# Predictions of a model fitted to DFT for materials that may not exist (not calculations)

compound & space group & system & theory & remark & result \\
\hline
SnMn$_{2}$Li$_{4}$K$_{2}$Te$_{6}$ & R3m & - & ML-r²SCAN and r²SCAN+rVV10 & - & total (electronic + ionic) dielectric constant 13 \\
SiGe(110) contacted by CaBi$_{2}$ & - & - & ML-r²SCAN with HSE06 band edges & this method failed a lab check & n-SBH 0.8 eV \\
In2Br3Cl3 & P63/m & - & ML-r²SCAN and HSE06 & - & total (electronic + ionic) dielectric constant 6.1 \\
Ti$_{2}$Al$_{11}$Ge$_{5}$Mo$_{3}$ & P4mm & (1 0 1) slab & an ML model of the study of adsorption in HSE06 (starting from r²SCAN's structures) & - & E$_{ads}$ of CO (HSE06) -1.8 eV \\
Rh(111) on CeO2(111) (fluorite structure) & - & - & ML-r²SCAN+rVV10 & this method failed a lab check & work of separation 1.8 J/m² \\
Ag$_{3}$Li$_{3}$GeBrCl$_{7}$ & I-42d & - & ML-r2SCAN & - & compression modulus 28 GPa \\
Rb$_{2}$VO$_{8}$P$_{2}$ & Pnma & (2 1 0) slab, from the bulk band edges & ML-r²SCAN+U & - & VBM depth below vacuum 6.0 eV \\
Sb2S3 & R-3m & S migration by the vacancy mechanism, charge: -2, path: the easiest & ML-r²SCAN+rVV10 on a learned potential's paths & - & migration barrier E$_{m}$ 0.6 eV \\
monolayer InSe in contact with ZrN(100) & - & - & ML-r²SCAN+rVV10 & - & work of separation without relaxation 1.7 J/m² \\
amorphous 40.5Nb$_{2}$O$_{5}$-41.3HfO$_{2}$-18.3Sc$_{2}$O$_{3}$ (mol%) & - & - & ML-r²SCAN with HSE06's shift & a learned potential made the glass; this method failed a lab check & predicted Tauc optical gap 4.3 eV \\
amorphous Fe$_{65}$B$_{16}$P$_{19}$ & - & - & ML-r2SCAN & a learned potential made the glass & dens. 6.8 g/cc \\
Ba3Sb2O & Pbam & H on O's site & ML-r²SCAN+rVV10 with HSE06 band edges & further charges may be stable & (0/-) CTL above the VBM 0.7 eV \\